PbTiO3 [P4mm], point defect Nb_Ti by ML-DD-RSH-CAM (remark: further charges may be stable) => (+1/0) CTL above the VBM 2.90 eV